Estimates, from a fitted model

# ML-estimated electronic dielectric constant; ML-estimated formation enthalpy [eV/atom]; ML-estimated melting point [K]
In0.32Ga0.68N is 5.5 -0.49 1893
K4CdTi2O7 is 3.22 -2.47 1288
Lu2InBiO6 is 4.71 -2.66 1907
IF is 4.41 -0.87 352
Zn0.9Si0.1F2 is 2.17 -2.74 1082
Al0.504B0.056In0.03Ga0.41N is 4.57 -1.16 2084
In2Ag3I6Br3 is 4.35 -0.58 572
LiNbO5Si is 3.68 -2.93 1516
O10Sr4Ti2.7Zr0.3 is 4.71 -3.43 2001
Al0.608B0.032In0.13Ga0.23N is 4.58 -1.18 2087
Gd2MgO4 is 4.07 -3.56 2325
BaBi2Se4 is 13.5 -0.87 1189
Rb2FePt3O8 is 5.0 -1.17 1384
EuAlZn2GaSb4 is 14.0 -0.44 1070
BrCl5 (Cmc21, No. 36) is 3.73 -0.13 186
In2PtS4 is 7.6 -0.65 1313